Hf₃Pb/a-Al₂O₃ gate stack by ML-DFT-r2SCAN (remark: a learned potential made the glass; this method failed a lab check) => effective work function 3.84 eV
crystalline HfTiC₂/a-ZrO₂ gate stack by ML-DFT-r2SCAN (remark: a learned potential made the glass; this method failed a lab check) => effective work function 4.59 eV